{"formula": "CsNi(TeO4)2", "sg": "Cc", "xc": "ML-r2SCAN+U", "electron effective mass m* [mₑ]": 3.1}
{"formula": "Na16Cu4Ag4AsP7", "sg": "P1, no. 1", "xc": "ML-DFT-HSE06", "clamped-ion dielectric permittivity ε(∞)": 7.44}
{"formula": "CaBe2Ge2-type LaNi2As2", "case": "(110) facet", "xc": "ML-DFT-r2SCAN", "workfunction [eV]": 3.77}
{"formula": "Ba6AgAu2P", "sg": "R3, no. 146", "xc": "ML-DFT-r2SCAN", "ΔE_f [eV/atom]": -0.61}